Estimates, from a fitted model

ML-estimated atomic volume [Å³]
UGePbO6 = 15.14
Cs2U3W2O14 = 17.31
UMn2Ge1.9Sb0.1 = 17.13
UAl = 21.3
NH5CoTh3Se2O = 14.47
MgThS3O12 = 13.02
UScTe3 = 29.0
ThBiSb = 29.8